A fitted model's guesses (not calculations).

When Na_H in CHCuN7 in P2_12_12_1, #19 is calculated with ML-DFT-HSE06 (remark: further charges may be stable), the transition level above valence band (0/-1) is 2.2 eV. We ran ML-DFT-HSE06 on N_i in ZnCN2 in I-42d, #122 (remark: further charges may be stable) and found that its transition level above valence band (0/-1) is 2.2 eV. We ran ML-r2SCAN with HSE06 band edges on F_O in rubidium erbium oxide RbErO2 in R-3m, #166 (remark: further charges may be stable; 4f levels left out) and found that its transition level above valence band (0/-1) is 5.3 eV. When Li on Sr's site in Sr2Si in Pnma is calculated with ML-r2SCAN with HSE06 band edges (remark: further charges may be stable), the transition level above valence band (0/-1) is 0.0 eV. We ran ML-r2SCAN+rVV10 with HSE06 band edges on N_Se in GeAsSe in Pnna, #52 (remark: further charges may be stable) and found that its transition level above valence band (0/-1) is 0.8 eV. When V_Ag in silver aluminum gallium telluride Ag2AlGaTe4 in I-4, #82 is calculated with ML-r2SCAN+rVV10 with HSE06 band edges (remark: further charges may be stable), the transition level above valence band (0/-1) is 0.0 eV. We ran ML-DFT-HSE06 on C_N in BN in P6_3/mmc, #194 (remark: further charges may be stable) and found that its transition level above valence band (0/-1) is 2.3 eV. When a vanadium-on-Nb substitution in strontium dysprosium niobium oxide Sr2DyNbO6 in P2_1/c, #14 is calculated with ML-r2SCAN with HSE06 band edges (remark: further charges may be stable; 4f levels left out), the transition level above valence band (0/-1) is 3.1 eV. When Se on K's site in K3SbSeS3 in Cmc21 is calculated with ML-DFT-HSE06 (remark: further charges may be stable), the transition level above valence band (0/-1) is 1.5 eV. We ran ML-DFT-HSE06 on N_O in barium platinum oxide Ba5Pt2O9 in P321, #150 (remark: further charges may be stable) and found that its transition level above valence band (0/-1) is 1.7 eV. When Pm_Pt in potassium platinum sulfide KPt2S3 in R-3m, #166 is calculated with ML-DFT-HSE06 (remark: further charges may be stable; 4f levels left out), the transition level above valence band (0/-1) is 1.7 eV. We ran ML-DFT-HSE06 on Mg_Ga in sodium yttrium gallium oxide NaYGa4O8 in Fddd, #70 (remark: further charges may be stable) and found that its transition level above valence band (0/-1) is 0.7 eV. When Ti_Hf in hafnium sulfide HfS2 in Fd-3m, #227 is calculated with ML-r2SCAN with HSE06 band edges (remark: further charges may be stable), the transition level above valence band (0/-1) is 1.5 eV. When interstitial Te in NiGa2Te4 in I-4 is calculated with ML-DFT-HSE06 (remark: further charges may be stable), the transition level above valence band (0/-1) is 1.1 eV. We ran ML-r2SCAN with HSE06 band edges on substitutional europium on the antimony site in Bi3SbO7 in P-1 (remark: further charges may be stable) and found that its transition level above valence band (0/-1) is 1.1 eV. When V_Se in calcium gallium aluminum selenide CaGaAlSe4 in I-4, #82 is calculated with ML-r2SCAN+rVV10 with HSE06 band edges (remark: further charges may be stable), the transition level above valence band (0/-1) is 2.7 eV. When Li on Zn's site in Zn3BeS4 in I-42m is calculated with ML-DFT-HSE06 (remark: further charges may be stable), the transition level above valence band (0/-1) is 0.2 eV. We ran ML-r2SCAN with HSE06 band edges on N_S in Ag4HgGe2S7 in Cc, #9 (remark: further charges may be stable) and found that its transition level above valence band (0/-1) is 0.3 eV. We ran ML-r2SCAN+rVV10 with HSE06 band edges on N_S in AlPS4 in P-42c, #112 (remark: further charges may be stable) and found that its transition level above valence band (0/-1) is 1.2 eV. When C_As in Al4SbAs2P in I-42d, #122 is calculated with ML-DFT-HSE06 (remark: further charges may be stable), the transition level above valence band (0/-1) is 0.0 eV. We ran ML-DFT-HSE06 on V_N in NSe in R-3m, #166 (remark: further charges may be stable) and found that its transition level above valence band (0/-1) is 1.0 eV. We ran ML-DD-RSH-CAM on Li_Sr in strontium calcium oxide SrCa2O3 in P-3m1, #164 (remark: further charges may be stable) and found that its transition level above valence band (0/-1) is 1.8 eV. We ran ML-r2SCAN with HSE06 band edges on Zr_Bi in Ti-Ni-Al-Bi compound Ti2Ni2AlBi in I-42d, #122 (remark: further charges may be stable) and found that its transition level above valence band (0/-1) is 0.1 eV. When Ru_Mg in magnesium zinc sulfide MgZn4S5 in I-4, #82 is calculated with ML-r2SCAN+rVV10 with HSE06 band edges (remark: further charges may be stable), the transition level above valence band (0/-1) is 2.8 eV. We ran ML-DFT-HSE06 on H_i in NaAu(IO3)4 in P1, #1 (remark: further charges may be stable) and found that its transition level above valence band (0/-1) is 3.0 eV. When V_C in PdC2O4 in Pmna, #53 is calculated with ML-DFT-HSE06 (remark: further charges may be stable), the transition level above valence band (0/-1) is 1.5 eV. When Ti_Al in AgAl3As2Se2 in P-4m2, #115 is calculated with ML-DD-RSH-CAM (remark: further charges may be stable), the transition level above valence band (0/-1) is 1.6 eV. We ran ML-r2SCAN+rVV10 with HSE06 band edges on Pd_Cs in cesium palladium sulfide Cs2Pd3S4 in Fddd, #70 (remark: further charges may be stable) and found that its transition level above valence band (0/-1) is 1.1 eV. We ran ML-r2SCAN with HSE06 band edges on Ge_O in LiCl·H2O in Cmcm, #63 (remark: further charges may be stable) and found that its transition level above valence band (0/-1) is 4.5 eV. We ran ML-DFT-HSE06 on Ba on Se's site in GeSeS in P21/c (remark: further charges may be stable) and found that its transition level above valence band (0/-1) is 2.0 eV. We ran ML-r2SCAN with HSE06 band edges on N_Se in silver bismuth selenide AgBiSe2 in R-3m, #166 (remark: further charges may be stable) and found that its transition level above valence band (0/-1) is 0.0 eV. When As_P in Ag3Sn2Ge3P6 in I-43m, #217 is calculated with ML-r2SCAN with HSE06 band edges (remark: further charges may be stable), the transition level above valence band (0/-1) is 0.5 eV.